Output of a DFT surrogate for real and hypothetical materials (not simulated directly):

Calculations on NiMgSi₂ (P2₁/m) with ML-r2SCAN meta-GGA yield a bulk resistivity times mean free path along the axis where the product is largest of 24.2 ×10⁻¹⁶ Ω m².

With ML-r2SCAN+U+rVV10 and HSE06, we obtain for manganic chloride (P-1) a refractive index n of 2.01.

With ML-r2SCAN meta-GGA, we obtain for a-Co₅₀B₂₃Si₂₇ (remark: a learned potential made the glass) a mean coordination number of 11.0.

With ML-r2SCAN meta-GGA, we obtain for La6AuZn2 (Fmmm) a bulk resistivity times mean free path along the axis where the product is largest of 27.1 ×10⁻¹⁶ Ω m².

With ML-r2SCAN meta-GGA, we obtain for La2PtZn (Amm2) a universal anisotropic index of 1.31.

Calculations on rubidium trichloromanganate (Pnma) with ML-r2SCAN+U yield a hole density-of-states effective mass of 8.8 m_e.

Calculations on the GaInZnSe₄ (1 0 2) surface (I-4) (from the bulk band edges) with ML-r2SCAN+rVV10 yield an electron affinity of 4.58 eV.

With ML-r2SCAN+rVV10 shifted to the HSE06 gap, we obtain for InBr2 (P-1) a 589 nm refractive index of 2.21.

With ML-r2SCAN meta-GGA, we obtain for AuAg₅InZn₃Sc₂ (P4/mmm) a maximum plasma frequency of 5.28 eV.

With ML-r2SCAN meta-GGA, we obtain for Ga₂In₃La₂ (C2/m) a mean interband ε″ (800–2500 nm) of 42.6.

With ML-r2SCAN+D4, we obtain for ZnMnC (P-31m) a D(EF) of 0.290 per eV per atom.

With ML-r2SCAN meta-GGA, we obtain for Ni₂RhGa (Pm) a mean interband ε″ (800–2500 nm) of 48.2.